ML-r2SCAN+rVV10 gives YSb2Cl2OF9 in P-1 a heat of formation of -2.69 eV per atom. ML-HSE06+D3 predicts that PSe2 in No. 12 has a heat of formation of 0.02 eV per atom. ML-DFT (r2SCAN) gives AgZrS2 in No. 194 a heat of formation of -1.18 eV per atom. ML-DFT (r2SCAN) predicts that Ni2IrInB in No. 123 has a heat of formation of -0.16 eV per atom. ML-DFT (r2SCAN) gives Ag2MnCO2F6 in C2/m a heat of formation of -1.84 eV per atom. ML-HSEsol predicts that LiInSi in F-43m has a heat of formation of -0.18 eV per atom. ML-DFT (r2SCAN) gives Y5MgZrRh4 in No. 5 a heat of formation of -0.66 eV per atom. ML-DFT (r2SCAN) gives Sc14CuNiO24 in No. 5 a heat of formation of -3.44 eV per atom. ML-r2SCAN+rVV10 gives (NHXeOF5)(AsF6) in No. 2 a heat of formation of -1.49 eV per atom. ML-DFT (r2SCAN) predicts that SnAs2O6 in Pnma has a heat of formation of -1.34 eV per atom. ML-DFT (r2SCAN) gives YbZr3N4 in No. 65 a heat of formation of -1.91 eV per atom. ML-DFT (r2SCAN) gives Sr6Al3Sn3C10 in C2 a heat of formation of -0.30 eV per atom.